Neural-network predictions for materials that may not exist.

[ML-DFT (r2SCAN)] DyBi2O4Cl (P4/mmm), T = 300 K: lattice contribution to thermal conductivity in the isotopically pure limit = 7 W/mK
[ML-DFT (r2SCAN)] (111) Ra2Ge surface (Fm-3m): sulfur adsorption energy calculated with the r²SCAN functional = -2.4 eV
[ML-r2SCAN+rVV10] amorphous As12Se75Te13 (remark: a learned potential made the glass): E_form = 0.1 eV/atom
[ML-DFT (r2SCAN)] Ti3Si2Ni18Sn (P2/m): bulk modulus B = 215 GPa
[ML-DFT (r2SCAN)] GdRuO3 (Cmcm): electronic part of the relative permittivity (εel) = 9
[ML-DFT (r2SCAN)] Hf6GeLi3S2 (C2/m): predicted band gap = 0.0 eV
[ML-HSEsol] Ga2SnTe (I-42d): formation energy from the elements = -0.2 eV/atom
[ML-r2SCAN+rVV10] a-La35.2Y4.8O60 (remark: a learned potential made the glass): gravimetric density = 6.1 g/cm3
[ML-DFT (r2SCAN)] CaY2MgBSbPd12 (P4/mmm): formation energy from the elements = -0.7 eV/atom
[ML-DFT (r2SCAN)] (100) Sr2DyOsSe6 surface (C2/m): surface energy per unit area = 0.5 J/m^2
[ML-DFT (r2SCAN)] (010) Hf5TiC5 surface (Cmcm): surface energy per unit area = 1.9 J/m^2
[ML-r2SCAN+rVV10] (001) CuTiTe2 surface (I-42d): surface energy per unit area = 0.5 J/m^2